formula  symmetry  functional  result
Li₃Ca₂EuTaIn₃O₁₃  C2/m  ML-r2SCAN  effective hole mass 3.4 m₀
CaSb₂Te₄  R3m  ML-r2SCAN  effective hole mass 0.48 m₀
FeSbSe₂Cl  C2/m  ML-r²SCAN+rVV10, without spin-orbit coupling, averaged at 300 K, over all directions  avg. m_h* 2.81 m₀
PbMn(PO4)2  Pban  ML-r²SCAN+U  effective hole mass 3.16 m₀
Hg₆S₅F₇  P1  ML-r²SCAN+U  effective hole mass 3.6 m₀
CsH₂F₃  P4̄m2  ML-r2SCAN  effective hole mass 9.5 m₀
Ba2Bi2O2Se3  C2/m  ML-r²SCAN+rVV10  effective hole mass 0.56 m₀
CaCuF6  P-1  ML-r2SCAN  effective hole mass 6.1 m₀